Rough figures, taken from calculations and perturbed at random

At the approximate HSE06 level, a nearest-neighbor pair of a missing O atom and B substituting for Mg in periclase (MgO) (remark: B_Mg–v_O can rearrange into a lower defect) shows a pair binding energy at total charge -1 of 0.77 eV. According to approximate HSE06, a complex of C occupying one O site and Zn at a site normally held by Al at nearest-neighbour separation in sapphire (Al2O3) (remark: C_O–Zn_Al(+3) has rearranged away from the named sites; C_O(+4) may not be converged) has a fixed-charge binding energy (q = +3) of 2.91 eV. According to approximate HSE06, a vacancy on the O site beside Lu at a Hf site in monoclinic HfO2 (space group P21/c) has a +1/0 ionization level above the VBM of 3.86 eV. According to approximate HSE06, the Mg_Zr-Mg_Zr complex in monoclinic ZrO2 has a ε(-2/-4) measured down from the conduction band edge of 3.2 eV. According to approximate HSE06, Be on Si's site next to Ti on Si's site in 4H-SiC has a binding energy (attraction positive) for Be_Si(-1) + Ti_Si(0) → Be_Si–Ti_Si(-1) of 0.34 eV. According to approximate HSE06, arsenic at a nitrogen site paired with a vacant nitrogen site in wurtzite GaN has a binding energy (positive if they attract) (Fermi level at mid-gap) of 0.66 eV. At the approximate HSE06 level, the Na_Cd-Na_Cd complex in cubic CdTe (remark: a lower state of Na_Cd–Na_Cd(0) may be missing) shows a E_B (neutral) of 0.98 eV. According to approximate HSE06, As_Ge–V_Ge pair, q = -2 in Ge (space group Fd-3m) (diamond-cubic, unpaired electrons: 1) (remark: At the lowest form or the saddle a carrier is only weakly bound, and spreads over much of the supercell; The program warned of excitonic_instability at the lowest form or on the highest hop, so an electronic state may not be the lowest) has an energy barrier for diffusion (excluding formation) (in all three dimensions) of 0.96 eV. According to approximate HSE06, Mo on In's site next to interstitial H in bixbyite In2O3 has an association energy for Mo_In(+1) + H_i(+1) → Mo_In–H_i(+2) of -0.22 eV. According to approximate HSE06, Al replacing a Si atom next to Mg substituting for Si in α-quartz SiO2 (space group P3221) (remark: the host may rearrange around Al_Si–Mg_Si(0); the host may rearrange around Mg_Si(0)) has a binding energy of the complex formed via Al_Si(0) + Mg_Si(0) → Al_Si–Mg_Si(0) of 2.09 eV. According to approximate HSE06, a complex of a Ga_Sn substitution and substitutional nitrogen on the oxygen sublattice in cassiterite (SnO2) has a pair binding energy at total charge -1 of -0.23 eV. At the approximate r2SCAN level, phosphorus hopping via vacancies in NiSi2 (space group Fm-3m) (fluorite-type, on Si's site, paired with a vacancy of Si) shows a migration barrier (in all three dimensions) of 1.34 eV. According to approximate HSE06, Sb on interstitial sites in the +1 charge state in orthorhombic Si2N2O has a long-range migration barrier (along [0 0 1]) of 0.93 eV. According to approximate HSE06, the O interstitial with the O_i defect as its nearest neighbour in beta-Ga2O3 (space group C2/m) has a neutral complex dissociation energy of 0.01 eV. According to approximate HSE06, a Li_Zn substitution paired with S replacing an O atom in wurtzite ZnO (space group P63mc) has a +1/-1 level relative to the VBM of 0.78 eV. According to approximate r²SCAN, interstitial vanadium diffusion in GaInO4Zn (space group No. 10) (ordered crystalline, q = +2, unpaired electrons: 3) (remark: In r2SCAN a form with the displaced host atom further from the guest, or the host further rearranged, lies up to 0.3 eV below the lowest compact form; At the lowest form or the saddle a carrier is only weakly bound, and spreads over much of the supercell) has a migration barrier height along [0 1 0] of 0.64 eV. According to approximate r2SCAN, mobile interstitial He in the 0 charge state in ZnTe (space group F-43m) (zinc-blende) has an activation energy for migration (in all three dimensions) of 1 eV. According to approximate HSE06, substitutional Al on the Zr sublattice paired with W in place of one Hf atom in HfZrO4 (space group Pc) (an ordered alloy) (remark: some electrons of Al_Zr–W_Hf(-4) may be the host's own; some electrons of W_Hf(-6) may be the host's own; W_Hf(-6) may not be converged; the host may rearrange around W_Hf(-6)) has a complex binding energy with E_F at the conduction band's bottom of -0.5 eV. According to approximate HSE06, the Al_C-Al_C pair in cubic diamond (C) has a -1/-2 transition level relative to the CBM (downward) of 0.79 eV. At the approximate HSE06 level, a vacant N site beside O substituting for N in cubic BN (remark: O_N–v_N can rearrange into a lower defect; v_N can rearrange into a lower defect) shows a binding energy of the neutral pair of 3.33 eV. At the approximate HSE06 level, the V_Si-F_i pair in zinc-blende SiGe (space group F-43m) (an ordered alloy) (remark: v_Si–F_i(-1) can rearrange into a lower defect; F_i can rearrange into a lower defect) shows a binding energy (positive if they attract) (v_Si(0) + F_i(-1) → v_Si–F_i(-1)) of 1.59 eV. According to approximate r2SCAN, mobile interstitial Ru in the +4 charge state in Y3Al5O12 (garnet, unpaired electrons: 2) (remark: In r2SCAN a form with the displaced host atom further from the guest, or the host further rearranged, lies up to 0.2 eV below the lowest compact form) has a hopping barrier for long-range diffusion (in all three dimensions) of 1.6 eV. According to approximate HSE06, a V_Zr vacancy next to a H_i interstitial in ZrSiO4 (space group I41/amd) (remark: the host may rearrange around v_Zr–H_i(+2); a lower state of v_Zr–H_i(+2) may be missing; the host may rearrange around v_Zr–H_i(+1)) has a CBM-referenced depth of ε(+2/+1) of 6.14 eV. According to approximate HSE06, a vacancy on the Al sublattice and Sc substituting for Al side by side in wurtzite AlN (remark: Sc_Al–v_Al can rearrange into a lower defect; v_Al can rearrange into a lower defect) has a binding energy for Sc_Al(0) + v_Al(0) → Sc_Al–v_Al(0) of 0.56 eV.